# Properties predicted by machine learning

Calculations on amorphous Ga57Zn43 oxide with ML-DFT (r2SCAN) (remark: a learned potential made the glass) yield a dielectric constant κ (static) of 11.8. With ML-r2SCAN+rVV10, we obtain for Ti0.59B0.41O0.399N0.931 glass (remark: a learned potential made the glass) an energy of formation of -1.78 eV atom⁻¹. With ML-hybrid DFT (HSE06), we obtain for Si0.48Al0.34Ta0.18O1.326N0.396 glass (remark: a learned potential made the glass) an estimated band gap (tail states included) of 3.84 eV. With ML-DFT (r2SCAN), we obtain for Ba5Sr3CaPd2 in C222 an intraband plasma energy at the r2SCAN level of 1.50 eV. Calculations on Sr2Ga3Si4 in P-3m1 with ML-DFT (r2SCAN) yield an estimated energy gap of 0.00 eV. With ML-hybrid DFT (HSE06), we obtain for LiBe3NOF8 in R3 an ε∞ of 1.86. With ML-r2SCAN, quasi-harmonic to first order, we obtain for CaSnO3 in Cmcm a r2SCAN-calculated average linear thermal expansivity at room temperature of 8.9 10⁻⁶/K. Calculations on monolayer SnSe2 contacted by Ru (11-20) with ML-r2SCAN+rVV10 yield an unrelaxed work of separation W_sep of 6.39 J m-2.